Surrogate-model predictions

With estimated r2SCAN+rVV10, we obtain for AgMg(110)/Al-terminated LiAlO2(101) (remark: this method failed a lab check: a work of adhesion's change between two substrates) an ideal work of separation of 1.58 J m-2.

Calculations on RuAl(111)/Ti2AlN(0001) with estimated r2SCAN+rVV10 yield an ideal work of separation of 5.27 J m-2.

With estimated r2SCAN+rVV10, we obtain for AlInP2(112) [zincblende (110)]/HoAuSn(110) an ideal work of separation of 1.54 J m-2.

With estimated r2SCAN+rVV10, we obtain for cubic TaN(100)/LaGa2(0001) an ideal work of separation of 1.98 J m-2.

Calculations on P-4m2 InGaAs2(001) [zincblende (100)] on C2/m Ga2O3(100) with estimated r2SCAN+rVV10 yield an ideal work of separation of 0.63 J m-2.

With estimated r2SCAN+rVV10, we obtain for Al(111)/V-terminated V2AlC(0001) (remark: this method has passed no lab check, and failed one on pairs that react) an ideal work of separation of 4.38 J m-2.

With estimated r2SCAN+rVV10, we obtain for hexagonal MoTe2(0001)/Cs2GeF6(111) an ideal work of separation of 0.2 J m-2.

Calculations on PtTe2(0001)/Ba2ZnBi2(011) with estimated r2SCAN+rVV10 (remark: this method failed a lab check: work of separation) yield an ideal work of separation of 0.7 J m-2.